Surrogate-model predictions

Within surrogate r²SCAN+rVV10, the tetragonal TlSe(100)/rhombohedral RbSmO2(10-14) interface is found to have a work of separation of 0.74 J/m².

the orthorhombic IrGe(001)/rhombohedral KLaO2(10-14) interface was studied in surrogate r²SCAN+rVV10 (remark: this method failed a lab check: work of separation), where its work of separation equals 1.22 J/m².

the C49 ZrSi2(021)/L12 ThRh3(110) interface was studied in surrogate r²SCAN+rVV10, where its work of separation equals 4.55 J/m².

Within surrogate r²SCAN+rVV10, the cubic LaRu2(111)/orthorhombic Pt2Ge3(100) interface is found to have a work of separation of 2.98 J/m².

Within surrogate r²SCAN+rVV10, Cr(110) on HfSi2(101) (C49 structure) (remark: this method has passed no lab check, and failed one on pairs that react) is found to have a work of separation of 3.61 J/m².

Within surrogate r²SCAN+rVV10, Ag(111)/Al-ended AlB2(0001) (remark: this method has passed no lab check, and failed one on pairs that react) is found to have a work of separation of 2.17 J/m².

Within surrogate r²SCAN+rVV10, the hexagonal Ta5N6(10-10)/tetragonal Nb5Si3(100) interface is found to have a work of separation of 4.52 J/m².

Within surrogate r²SCAN+rVV10, the δ-TaNi3(001)/tetragonal ZrH2(112) interface is found to have a work of separation of 3.37 J/m².